Provenance: each value below was estimated by a machine-learned model emulating the named method, and none was calculated or measured. Some random noise has been added.

For the interface between CuPd(110) and delafossite-structured PdCoO2(01-12) containing a sheet density of 1.2e15 S atoms per cm² (remark: not checked against measurements), the relaxed work of separation (impurity left on the energetically preferred surface) expected from ML-estimated r²SCAN is 0.5 J/m^2.
Based on ML-estimated r²SCAN, the segregation energy (energy change on moving the dopant from inside the semiconductor to its most stable interface site) for H at an interstitial site at the interface that Si(110) forms with Zr5Ge3 (remark: an idealized interface) is estimated at about -1.74 eV.
The ML-estimated r²SCAN segregation energy per atom (most stable interface position minus a position inside the semiconductor) for substitutional S on the Ge site at the Ge(001) face beneath a layer of Mo3Si (remark: an idealized interface) is -2.7 eV.
In this work, the best-site segregation energy (interface minus semiconductor interior) for Pd at an interstitial site at the plane of contact between a-Ba0.8La0.2O1.1 and Si(001) (remark: an idealized interface; a learned potential made the glass) at the ML-estimated r²SCAN level is about -0.4 eV.
The ML-estimated HSE prediction for the binding energy (positive if they attract) (between neutral defects) of a Se-for-N substitution next to a S-for-N substitution in AlN is 0.5 eV.
Applied to the Co interstitial at the boundary between Si(111) and a film of Sc5Si3 (remark: an idealized interface), ML-estimated r²SCAN gives the segregation energy (energy change on moving the dopant from inside the semiconductor to its most stable interface site) as -2.30 eV.
The cumulative binding energy obtained with ML-estimated HSE for a vacancy whose nearest neighbours include one Sn and three Ga in diamond-cubic germanium (Fd-3m, No. 227) (remark: all defects neutral) is about 2.5 eV.
